Values estimated by a neural network.

We ran ML-r²SCAN on MgGa2GeN4 (Pc) and found that its high-frequency dielectric constant ε_∞ (r2SCAN) is 5.05.
When a H interstitial defect (H_i) in CsAcS2 (R-3m) (at the defect's most favorable μ limit) is calculated with ML-r²SCAN+rVV10 with HSE06 band edges (remark: further charges may be stable), the ΔH_f (E_F = E_VBM + E_g/2) is 1.33 eV.
We ran ML-r²SCAN on diamond (100) with a RuGa overlayer and found that its areal energy density of the interface is 3.90 J/m2.
When RbTlW2Cl12 (P2_1/m) is calculated with ML-r²SCAN+U+rVV10 and HSE06, the high-frequency dielectric constant ε_∞ is 3.77.
When Zr2Tl2Te5O17 (P-1) is calculated with ML-G0W0 with spin-orbit coupling, the estimated E_g is 4.05 eV.
When Ba6GeSe4S12 (Cm) is calculated with ML-r²SCAN and HSE06, the high-frequency dielectric constant ε_∞ is 5.03.
We ran ML-r²SCAN+rVV10 with HSE06 band edges on a film of titanium nitride (100) (Fm-3m) on lead(II) oxide (100) (Pbcm) (remark: this method failed a lab check) and found that its n-type SBH is 0.06 eV.
When a (1 0 0)-oriented rubidium zinc phosphate surface (P2_1) (from the bulk band edges) is calculated with ML-r²SCAN, the valence band maximum below the vacuum level is 6.20 eV.
When the Ga0.8125Al0.1875As/MgTe0.25S0.75 heterojunction, pseudomorphic on In0.375Al0.625As(001) is calculated with ML-HSE06 with spin–orbit coupling (remark: this method failed a lab check), the E_v(Al0.1875Ga0.8125As) - E_v(MgS0.75Te0.25) is 1.29 eV.
When glassy GeTiTaSiOx (Ge:Ti:Ta:Si = 33:30:19:18) is calculated with ML-r²SCAN+rVV10 (remark: a learned potential made the glass), the mass density is 4.27 g/cm^3.
When La2Ni3Cu (Fmmm) is calculated with ML-r²SCAN, the estimated E_g is 0.00 eV.
We ran ML-r²SCAN on In as a dilute alloying solute in gallium (P6/mmm) and found that its heat of solution with respect to the pure elemental solute is 0.46 eV.